These calculated values have been blurred a little, so none is exact.

The short answer is that the approximate DFT-HSE06 E<sub>v</sub>(Si<sub>0.5</sub>Ge<sub>0.5</sub>) - E<sub>v</sub>(Si) for the Si<sub>0.5</sub>Ge<sub>0.5</sub>/Si(111) heterointerface (remark: the alloy is an ordered stand-in) is about 0.44 eV.
Within the approximate DFT-HSE06 approximation, the E<sub>c</sub>(AlN) - E<sub>c</sub>(GaN) for the AlN-on-GaN(0001) heterointerface takes the value about 1.4 eV.
Property: energy per unit area to separate the interface into unrelaxed slabs; system: monolayer MoSi<sub>2</sub>N<sub>4</sub> on a HfSiS electrode; approximate r2SCAN+rVV10 value: 0.08 J/m².
Based on approximate DFT-HSE06, the association energy (neutral pair from neutral constituents, energy cost of separating the pair) for La substituting for Zr neighboring Ti substituting for Hf in ordered Hf<sub>0.5</sub>Zr<sub>0.5</sub>O<sub>2</sub> (No. 7, alloy with ordered site occupancy) is estimated at 0.1 eV.
